# Approximate values from a learned model for known or invented materials (not first-principles results)

Sr3Pt4As4 (Immm) by ML-r²SCAN → interband ε2 (0.75 eV) 26.1
LiMg4P3 (R-3m) by ML-r²SCAN + SOC → valence spin splitting coefficient α 0.0000 eV Å